Estimates from a network trained on simulations for materials that may not exist:

ML-r2SCAN gives BaAgBi9O15 in P-43n (remark: without LO-TO splitting) a top zone-centre optical mode of 630 cm⁻¹.

ML-HSE06 gives Fe2MoO6 in P42/mnm an ε_inf of 6.8.

ML-r2SCAN with hybrid band edges predicts that the Hf0.5Ge0.5O1.22N0.52/gallium nitride heterojunction (remark: a learned potential made the glass; this method failed a lab check) has an E_c(Hf0.5Ge0.5O1.22N0.52) - E_c(GaN) of 1.2 eV.

ML-HSE06 with spin–orbit coupling predicts that an InGaP (In fraction 0.1875)/InGaAs (In fraction 0.25) heterostructure, (110) orientation, at the in-plane lattice constant of In0.4375Al0.5625As (remark: this method failed a lab check) has an E_v(In0.1875Ga0.8125P) - E_v(In0.25Ga0.75As) of -0.3 eV.

ML-HSE06 predicts that a (130)-oriented surface of SrLaAgS3 in Cmcm (from the bulk band edges) has an ionization energy of 5.1 eV.

ML-r2SCAN+rVV10 with HSE06 band edges predicts that nickel(111) on a lead(II) oxide (001) substrate has an n-type barrier height of 0.7 eV.

ML-PBEsol predicts that the (10-17) surface of Zn2Mn2C3 in R-3m has an E_surf of 1.2 J m⁻².

ML-HSE06 gives InSn6Ge2 in C2/m an estimated E_g of 0.0 eV.